Estimated by a model fitted to DFT

* cubic Ir(110) on top of cubic YP(100): ML-predicted r2SCAN+rVV10 W_sep 3.78 J/m^2
* orthorhombic PtGe2(010) on top of cubic Ge(110): ML-predicted r2SCAN+rVV10 (remark: this method failed a lab check: work of separation) W_sep 2.13 J/m^2
* Pnma Ru2Si(010) on Ama2 Sr2GeSe4(010): ML-predicted r2SCAN+rVV10 (remark: this method failed a lab check: work of separation) W_sep 1.3 J/m^2
* tetragonal Li2CN2(101) on top of orthorhombic ThS2(011): ML-predicted r2SCAN+rVV10 W_sep 0.75 J/m^2
* hexagonal WN(0001) on top of trigonal Ni2In3(10-10): ML-predicted r2SCAN+rVV10 W_sep 3.9 J/m^2
* orthorhombic Nb5B6(010) on top of tetragonal Rb2CaH4(001): ML-predicted r2SCAN+rVV10 (remark: this method failed a lab check: work of separation) W_sep 0.65 J/m^2
* fcc Ac(100) on top of cubic Ir3Ge7(100): ML-predicted r2SCAN+rVV10 W_sep 2.64 J/m^2
* orthorhombic V2B3(010) on top of cubic Si(100): ML-predicted r2SCAN+rVV10 (remark: this method failed a lab check: work of separation) W_sep 3.68 J/m^2
* cubic Co2MnSi(110) on top of orthorhombic Ca3AsN(100): ML-predicted r2SCAN+rVV10 (remark: this method failed a lab check: work of separation) W_sep 1.38 J/m^2
* tetragonal MoSi2(001) on top of orthorhombic CaTi2O4(001): ML-predicted r2SCAN+rVV10 W_sep 2.01 J/m^2
* trigonal PtSe2(0001) on top of TiO2(101) [I41/amd]: ML-predicted r2SCAN+rVV10 (remark: this method failed a lab check: work of separation) W_sep 0.29 J/m^2
* P63/mmc Nb2GaC(0001) on P21/c XeF3(10-1): ML-predicted r2SCAN+rVV10 (remark: this method failed a lab check: work of separation) W_sep 6.44 J/m^2
* body-centered tetragonal In(110) on top of cubic AuZn(110): ML-predicted r2SCAN+rVV10 W_sep 1.55 J/m^2
* Pbca HfO2(001) on R-3m B(01-12): ML-predicted r2SCAN+rVV10 W_sep 2.63 J/m^2
* hexagonal WC(11-20) on top of orthorhombic TlAgTe(101): ML-predicted r2SCAN+rVV10 (remark: this method failed a lab check: work of separation) W_sep 1.77 J/m^2
* film of Al3Sc(111) on SnO2(100) (rutile structure): ML-predicted r2SCAN+rVV10 (remark: this method failed a lab check: a work of adhesion's change between two substrates) W_sep 3.71 J/m^2
* bcc W(100) on top of marcasite-type CuSe2(101): ML-predicted r2SCAN+rVV10 W_sep 4.44 J/m^2
* rhombohedral Pt2Te3(0001) on top of cubic SrF2(111): ML-predicted r2SCAN+rVV10 (remark: this method failed a lab check: work of separation) W_sep 0.3 J/m^2
* film of Mo(110) on IrO2(101) (rutile structure): ML-predicted r2SCAN+rVV10 (remark: this method has passed no lab check, and failed one on pairs that react) W_sep 4.95 J/m^2
* I4/mcm Ta2Si(101) on Ibam V6Si5(010): ML-predicted r2SCAN+rVV10 W_sep 4.1 J/m^2
* SiO2(101) [P43212] on top of rock-salt KF(100): ML-predicted r2SCAN+rVV10 W_sep 1 J/m^2
* Fm-3m Ag(111) on P4/mbm KAlF4(001): ML-predicted r2SCAN+rVV10 (remark: this method failed a lab check: work of separation) W_sep 0.17 J/m^2
* cubic YNiBi(110) on top of cubic PbSe(100): ML-predicted r2SCAN+rVV10 W_sep 1.13 J/m^2
* film of Ca(111) on Si3N4(10−10) (α-silicon nitride structure): ML-predicted r2SCAN+rVV10 (remark: this method failed its lab check) W_sep 2.81 J/m^2